compound  space group  method  shear modulus μ [GPa]
C10H9BrClPO2  P21  ML-r2SCAN+rVV10  5.0